{"formula": "Cu₄NiZn₃", "sg": "No. 25", "xc": "ML-r2SCAN", "imaginary part of the dielectric constant due to interband transitions at 2 eV": 11.9}
{"formula": "Cr12Ag12GePt7", "sg": "C2", "xc": "ML-r2SCAN", "imaginary part of the dielectric constant due to interband transitions at 2 eV": 20.1}
{"formula": "NpRh₂Ge₂", "sg": "No. 139", "xc": "ML-r2SCAN", "imaginary part of the dielectric constant due to interband transitions at 2 eV": 16.6}
{"formula": "V₇FePd₇Rh₇Au₇", "sg": "No. 187", "xc": "ML-r2SCAN", "imaginary part of the dielectric constant due to interband transitions at 2 eV": 30.6}
{"formula": "LaPtSnSi", "sg": "P21/m", "xc": "ML-r2SCAN", "imaginary part of the dielectric constant due to interband transitions at 2 eV": 17.0}
{"formula": "Hf6Ti20FeC27", "sg": "Fm-3m", "xc": "ML-r2SCAN", "imaginary part of the dielectric constant due to interband transitions at 2 eV": 16.8}
{"formula": "Ba₃PtMg₄", "sg": "No. 123", "xc": "ML-r2SCAN", "imaginary part of the dielectric constant due to interband transitions at 2 eV": 11.3}
{"formula": "MgAg3SnTe3Se16", "sg": "P1", "xc": "ML-r2SCAN", "imaginary part of the dielectric constant due to interband transitions at 2 eV": 8.6}
{"formula": "Mg₂TaCo", "sg": "No. 99", "xc": "ML-r2SCAN", "imaginary part of the dielectric constant due to interband transitions at 2 eV": 21.6}
{"formula": "Pd₄TeIn", "sg": "No. 12", "xc": "ML-r2SCAN", "imaginary part of the dielectric constant due to interband transitions at 2 eV": 15.9}
{"formula": "Sr₆Ga₁₁Pd₉", "sg": "No. 70", "xc": "ML-r2SCAN", "imaginary part of the dielectric constant due to interband transitions at 2 eV": 12.6}
{"formula": "Y₃ScAlIn₃Ag", "sg": "No. 123", "xc": "ML-r2SCAN", "imaginary part of the dielectric constant due to interband transitions at 2 eV": 18.7}
{"formula": "Ti₂VIr₅", "sg": "No. 55", "xc": "ML-r2SCAN", "imaginary part of the dielectric constant due to interband transitions at 2 eV": 33.8}
{"formula": "SrCaAu₁₀", "sg": "No. 47", "xc": "ML-r2SCAN", "imaginary part of the dielectric constant due to interband transitions at 2 eV": 9.3}
{"formula": "BaMg4Zn4", "sg": "P42/nmc", "xc": "ML-r2SCAN", "imaginary part of the dielectric constant due to interband transitions at 2 eV": 19.1}
{"formula": "Ca₆Ga₆Sn₃Au₁₀", "sg": "No. 115", "xc": "ML-r2SCAN", "imaginary part of the dielectric constant due to interband transitions at 2 eV": 14.5}
{"formula": "TiNbSb₄", "sg": "No. 8", "xc": "ML-r2SCAN", "imaginary part of the dielectric constant due to interband transitions at 2 eV": 23.8}
{"formula": "Th₆Zr₇Zn₇IrOs", "sg": "No. 38", "xc": "ML-r2SCAN", "imaginary part of the dielectric constant due to interband transitions at 2 eV": 23.8}
{"formula": "SeZn4Si3", "sg": "P4/mmm", "xc": "ML-r2SCAN", "imaginary part of the dielectric constant due to interband transitions at 2 eV": 16.8}
{"formula": "Mo₄Rh₃Au₂", "sg": "No. 12", "xc": "ML-r2SCAN", "imaginary part of the dielectric constant due to interband transitions at 2 eV": 37.8}
{"formula": "Al₂RhZn", "sg": "No. 123", "xc": "ML-r2SCAN", "imaginary part of the dielectric constant due to interband transitions at 2 eV": 19.5}
{"formula": "Ba₂MgBi₃Sn₄", "sg": "No. 115", "xc": "ML-r2SCAN", "imaginary part of the dielectric constant due to interband transitions at 2 eV": 21.1}
{"formula": "Y6TlSb2Pt2Au2", "sg": "Immm", "xc": "ML-r2SCAN", "imaginary part of the dielectric constant due to interband transitions at 2 eV": 12.9}
{"formula": "CaPtCr₂", "sg": "No. 166", "xc": "ML-r2SCAN", "imaginary part of the dielectric constant due to interband transitions at 2 eV": 15.8}
{"formula": "ScMnIr₂", "sg": "No. 156", "xc": "ML-r2SCAN", "imaginary part of the dielectric constant due to interband transitions at 2 eV": 25.2}
{"formula": "Ca₄NbGa₃", "sg": "No. 140", "xc": "ML-r2SCAN", "imaginary part of the dielectric constant due to interband transitions at 2 eV": 16.2}
{"formula": "YSc3Rh2", "sg": "Pmc21", "xc": "ML-r2SCAN", "imaginary part of the dielectric constant due to interband transitions at 2 eV": 16.2}
{"formula": "YAl₅Ir₆", "sg": "No. 65", "xc": "ML-r2SCAN", "imaginary part of the dielectric constant due to interband transitions at 2 eV": 16.3}
{"formula": "Y₂MgNi₃P₄", "sg": "No. 8", "xc": "ML-r2SCAN", "imaginary part of the dielectric constant due to interband transitions at 2 eV": 14.6}
{"formula": "Ca₆Zn₁₅Ga₈Rh₄", "sg": "No. 156", "xc": "ML-r2SCAN", "imaginary part of the dielectric constant due to interband transitions at 2 eV": 19.4}
{"formula": "Y₄Mg₆CuRh₃", "sg": "No. 174", "xc": "ML-r2SCAN", "imaginary part of the dielectric constant due to interband transitions at 2 eV": 17.0}
{"formula": "Hf₂TiZn₂In₃Ge₄", "sg": "No. 123", "xc": "ML-r2SCAN", "imaginary part of the dielectric constant due to interband transitions at 2 eV": 27.5}